Surrogate-model predictions

[ML-HSE06] SiC, Sn on Si moving with a neighbouring V_Si, q = -1, 4H: migration enthalpy = 4.02 eV
[ML-estimated HSE06] rutile GeO2, complex of W substituting for Ge and Al substituting for Ge at nearest-neighbour separation (remark: shallow levels aren't counted): thermodynamic charge transition level (0/-1) from the valence band = 3.73 eV
[ML-predicted HSE06] 2H-MoS2 [P63/mmc], single Zr atom replacing Mo immediately neighbouring the S monovacancy (remark: shallow levels aren't counted): 0/-1 thermodynamic level below the CBM = 1.37 eV
[estimated HSE06] HfZrO4 [Pc], Ga in place of one Hf atom paired with an O_i interstitial, an ordered alloy: binding energy of the +1 complex = 1.15 eV
[surrogate HSE06] zinc-blende InP, Ni interstitial immediately neighbouring Ta on the In sublattice (remark: shallow levels aren't counted): ε(+2/+1) referenced to the valence band edge = 0.92 eV
[ML-estimated HSE06] ferroelectric orthorhombic HfO2, Al on the Hf sublattice as a nearest neighbour of a single Sn atom replacing Hf (remark: shallow levels aren't counted): -1/-3 charge-state transition energy above the VBM = 4.68 eV
[surrogate r2SCAN] TaC [Fm-3m], vacancy-assisted Na on C sites (with V_C), rock-salt: migration barrier = 4.15 eV
[ML-predicted HSE06] InGaZnO4 [P2/m], Si on O's site next to interstitial O, an ordered alloy: binding energy (positive if they attract) (Si_O(+2) + O_i(0) → Si_O–O_i(+2)) = 2.66 eV
[ML-estimated HSE06] wurtzite AlN, nearest-neighbour configuration of one Fe atom in an interstitial position and the Zr_Al substitutional defect: defect-pair binding energy for Zr_Al(+1) + Fe_i(+2) → Zr_Al–Fe_i(+3) = -0.99 eV
[surrogate HSE06] alpha-Al2O3 [R-3c], complex of Cu at an Al site and a Si atom occupying an Al site: binding energy for Cu_Al(0) + Si_Al(+1) → Cu_Al–Si_Al(+1) = 0.37 eV
[estimated HSE06] zinc-blende CdTe [F-43m], nearest-neighbour pair of substitutional Si on the Te site and I occupying one Te site: binding energy (positive if they attract) (I_Te(+1) + Si_Te(0) → I_Te–Si_Te(+1)) = 0.25 eV
[ML-HSE06] bixbyite In2O3, H_i-N_i complex: binding energy associated with H_i(+1) + N_i(-1) → H_i–N_i(0) = 1.51 eV
[estimated HSE06] MgO [Fm-3m], C on O's site next to interstitial Fe: binding energy (positive if they attract) (C_O(+4) + Fe_i(+2) → C_O–Fe_i(+6)) = -1.88 eV
[surrogate HSE06] h-BN [P63/mmc], complex of Sn occupying one B site and a single As atom replacing B at nearest-neighbour separation (remark: shallow levels aren't counted): energy of the +3/+2 transition above the valence band top = 1.12 eV
[ML-HSE06] ZrSiO4 [I41/amd], nearest-neighbour pair of Mg on the Si sublattice and Mo on the Si sublattice (remark: shallow levels aren't counted): -2/-3 thermodynamic level (from VBM) = 6.22 eV
[ML-HSE06] β-Si3N4, Se_N substitutional defect as a nearest neighbour of the Zn_Si substitutional defect: pair binding energy at total charge +1 = 1.28 eV
[ML-predicted HSE06] diamond cubic Si, substitutional bismuth on the silicon sublattice paired with interstitial sodium: binding energy (positive if they attract) (between neutral defects) = 0.18 eV
[estimated HSE06] bixbyite Y2O3, Mg-on-Y substitution and Be on the Y sublattice side by side: binding energy (positive if they attract) (Be_Y(-1) + Mg_Y(-1) → Be_Y–Mg_Y(-2)) = -0.04 eV
[ML-estimated HSE06] zircon-type HfSiO4, substitutional Mo on the Si site and Re substituting for Hf on neighbouring sites: binding energy for Mo_Si(+2) + Re_Hf(+3) → Mo_Si–Re_Hf(+5) = -2.11 eV
[ML-predicted r2SCAN] TiC, Zn_Ti bound to a nearest-neighbour Ti vacancy, rock-salt: hopping barrier for long-range diffusion = 4.79 eV
[ML-r2SCAN] ZnS, substitutional Sr on the Zn sublattice diffusing with a Zn vacancy, q = -2, zinc-blende: hopping barrier for long-range diffusion = 1.75 eV
[ML-HSE06] zinc-blende GaP, I_P-Te_P complex: charge-neutral pair binding energy = -0.04 eV
[surrogate HSE06] low quartz (SiO2), Mg_Si substitutional defect next to the Na_Si substitutional defect: binding energy of the +1 complex = 4.1 eV
[estimated HSE06] zinc-blende SiGe, first-neighbour pair formed by a single C atom replacing Si and N on the Si sublattice, an ordered alloy: pair binding energy (C_Si(0) + N_Si(+1) → C_Si–N_Si(+1)) = 0.04 eV